Rough figures, taken from calculations and perturbed at random.

The entry for the Na(Cd)-P(Te) associate in CdTe (remark: the host may rearrange around Na_Cd–P_Te(0); a lower state of Na_Cd–P_Te(0) may be missing) records the approximate DFT-r2SCAN transition level above valence band (0/-1) as 0.34 eV.
In the approximate PBE0 description of the C(O)-Ta(Hf) associate in ordered Hf0.5Zr0.5O2 (Pc, ordered arrangement of the alloy atoms), the transition level above valence band (+3/-1) is 3.5 eV.
For reference, the approximate PBE0 transition level above valence band (+1/0) for the Ca(Ga)-Mg(Ga) associate in beta-Ga2O3 (remark: the host may rearrange around Ca_Ga–Mg_Ga(+1)) is about 0.5 eV.
With exchange and correlation described by approximate DFT-r2SCAN, the transition level above valence band (-4/-5) for the P(Si)-Si(Hf) associate in HfSiO4 (I41/amd) (remark: P_Si–Si_Hf(-4) may not be converged; P_Si–Si_Hf(-5) can rearrange into a lower defect; P_Si–Si_Hf(-5) may not be converged; the host may rearrange around P_Si–Si_Hf(-4)) is about 5.53 eV.
The transition level above valence band (-2/-3) that approximate PBE0 assigns to the C(O)-Ti(Zr) associate in m-ZrO2 (remark: some electrons of C_O–Ti_Zr(-3) may be the host's own) is 5.0 eV.
The transition level above valence band (+1/0) obtained with approximate DFT-HSE06 for the Au(Si)-Sn(Si) associate in Si is about 0.0 eV.
Using approximate PBE0, we find that the transition level above valence band (-1/-3) for the Al(Zr)-Mg(Hf) associate in ordered Hf0.5Zr0.5O2 (Pc, ordered arrangement of the alloy atoms) (remark: the host may rearrange around Al_Zr–Mg_Hf(-1); Al_Zr–Mg_Hf can rearrange into a lower defect) is about 2.02 eV.
Q: What is the approximate DFT-HSE06 transition level above valence band (0/-1) for Be on Al's site next to a vacancy of As in zinc-blende AlAs (F-43m)? A: about 1.61 eV.
The approximate PBE0 number for the transition level above valence band (+3/+2) of F on O's site next to a vacancy of O in MgO (Fm-3m) is about 2.74 eV.
This section concerns P on Si's site next to P on Si's site in α-quartz SiO2 (P3221) (remark: the host may rearrange around P_Si–P_Si(0)), whose transition level above valence band (+2/0) in approximate DFT-r2SCAN is 2.92 eV.
The approximate DFT-r2SCAN value of the transition level above valence band (0/-1) for the Al(Ga)-Be(Ga) associate in GaN is about 0.8 eV.
For reference, the approximate DFT-HSE06 transition level above valence band (+1/0) for Mg on Al's site next to Ti on Al's site in α-Al2O3 (R-3c) is about 0.15 eV.
Using approximate PBE0, we find that the transition level above valence band (-2/-4) for Sr on Hf's site next to a vacancy of O in HfZrO4 (Pc, an ordered alloy) is about 5.6 eV.
Going by approximate PBE0, the transition level above valence band (+1/0) for the Vac(O)-Vac(O) associate in ordered Hf0.5Zr0.5O2 (Pc, ordered arrangement of the alloy atoms) should be about 3.8 eV.
Approximate DFT-r2SCAN | the Sn(Ga)-N(i) associate in GaN | transition level above valence band (+2/+1) | 0.67 eV
